formula & method & unrelaxed work of separation [J/m²] \\
\hline
tungsten(111) contact to ML bismuth telluride & ML-r2SCAN+rVV10 & 3.15 \\